# Learned estimates of DFT results for possibly hypothetical materials (not first-principles results)

ML-r²SCAN predicts that the (0001) surface of Er12Os7 (P-3) has a work function φ of 2.91 eV.
ML-r²SCAN gives the (112) facet of Pd9Sc2La (P4/mmm) a work function φ of 3.98 eV.